ML estimates

Sr₃Ge₂O₇ (P4̄2m, No. 111), (111) face, from the bulk band edges by ML-HSE06 hybrid DFT -> EA 1.46 eV
LaPt₂Al₃ (C2/m, No. 12) by ML-r2SCAN meta-GGA -> characteristic Debye temperature Θ 281 K
Ba₂RhPt₃Ge₄ (Pm, No. 6) by ML-r2SCAN meta-GGA -> SOC-corrected cohesive energy 4.76 eV atom⁻¹
Zn₂GaHg₃Te₇ (P2₁/m, No. 11) by ML-r2SCAN+rVV10 -> ħω_p (max) 2.67 eV
Pt₅AgSn (P4/mmm, No. 123) by ML-r2SCAN meta-GGA (remark: probably metallic, and in good metals electrons carry most of the heat) -> minimum phonon thermal conductivity 0.619 W/m·K
Hf₂La₂Pd (I4/mmm, No. 139) by ML-r2SCAN meta-GGA -> ρ0 × λ 13.8 ×10⁻¹⁶ Ω m²
Mg₂Zr₁₈P₆Rh (C2/m, No. 12) by ML-r2SCAN meta-GGA -> ρ0 × λ 27.3 ×10⁻¹⁶ Ω m²
NbMgSr (P63/mmc) by ML-r2SCAN meta-GGA -> density of electronic states at εF 0.73 per eV per atom